| formula | symmetry | system | theory | energy cost of swapping two nearby atoms [eV] |
|---|---|---|---|---|
| TiNb<sub>2</sub>VN<sub>2</sub> | Fd-3m, No. 227 | Ti and Nb on each other's sites, charge: 0 | ML-r²SCAN | -0.1 |